Machine-learning estimates, not calculations

crystal	functional	work per unit area to separate the interface into two free surfaces [J m⁻²]
D03 LaMg3(111) grown on cubic MgAg(110)	ML-predicted r2SCAN+rVV10	1.8
perovskite lanthanum rhodate (100) grown on cubic zinc sulfide (110)	ML-predicted r2SCAN+rVV10	1.5
fcc platinum(111) grown on hexagonal NdGa2(10-11)	ML-predicted r2SCAN+rVV10	3.9
orthorhombic antiperovskite Ba3GeO(010) grown on rhombohedral praseodymium aluminate (01-12)	ML-predicted r2SCAN+rVV10	2.3